ML-DFT-r2SCAN predicts that CaPtSn2O6 (calcium platinum tin oxide) [P1, #1] has a stabilisation energy of the hole polaron of 222 meV.
ML-r²SCAN+rVV10 predicts that cubic Li2O(111) on a cubic BeS(110) substrate, coincidence cell 2 has an interfacial dipole shift of -0.30 eV.
ML-r²SCAN shifted to the HSE06 gap predicts that AgTaN2 (silver tantalum nitride) [I-42d, #122] has an optical anisotropy Δn in the long-wavelength limit of 0.0253.
ML-DFT-r2SCAN predicts that AgSr3(CO3)4 [C2, #5] (at 300 K) has a four-phonon share of heat-carrying phonon scattering in per cent of 21.1.
ML-r²SCAN+rVV10 gives ZnSn2Sb (zinc tin antimonide) [I-42d, #122] an average volume per atom of 31.9 Å³/atom.
ML-DFT-r2SCAN gives Pd2TaGa intermetallic [P4/mmm, #123] an unscreened Drude plasma energy of 6.28 eV.
ML-DFT-r2SCAN gives Zr6Pb7O26 (zirconium lead oxide) [P-42_1m, #113] a mass per unit volume of 7.81 g cm⁻³.
ML-r²SCAN+rVV10 gives NaBiP2S6 [P-1, #2] a v_l of 3.46 km s⁻¹.